Machine-learning estimates, not calculations

crystal & method & ideal work of separation [J m⁻²] \\
\hline
P21/c MoO2(010) on Pm-3m RuAl(111) & surrogate r2SCAN+rVV10 & 2.45 \\